Rough figures, taken from calculations and perturbed at random.

The predicted (+1/-1) transition level above the valence band for Hf_La–F_O in A-type lanthanum(III) oxide, using approximate PBE0, is 4.60 eV.
If approximate r2SCAN is used for diffusion of the In_Ta-V_Ta complex in WC-type tantalum mononitride, the resulting Em (3D, upper bound) is about 4.41 eV.
For reference, the approximate r2SCAN+rVV10 with HSE06 band edges CBO (PbSe relative to CdTe) for CdTe (100) with a PbSe (100) overlayer is about -0.3 eV.
[approximate r2SCAN (Ansatz, on VASP's structure)] The electron injection barrier shift for wide sample 1 of the contact of amorphous Ti0.50Si0.50 on silicon with Si replaced by B at plane 3, site 1 (4 Si neighbours) is 0.2 eV.
The approximate r2SCAN+rVV10 with HSE06 band edges value of the CBO (PdSe2 relative to PtSe2) for the 2D heterostructure PdSe2/PtSe2 is about 0.55 eV.
Based on approximate r2SCAN+rVV10 with HSE06 band edges, the CBO (PtTeSe relative to MoSSe) for the 2D heterostructure PtTeSe/MoSSe is estimated at -0.2 eV.
The entry for O_As–Be_Al in zinc-blende aluminium arsenide records the approximate HSE06 complex binding energy (> 0 is attractive) for neutral defects as about 2.00 eV.
Within the approximate HSE06 approximation, the complex binding energy (> 0 is attractive) for neutral defects for H_i–Al_Ge in diamond-cubic germanium (Fd-3m) takes the value about 1.2 eV.
The value we adopt for the approximate HSE06 (+3/+2) triple donor level below the conduction band of W_In in bixbyite indium sesquioxide (remark: at or just beyond a band edge in HSE06) is about 0.19 eV.
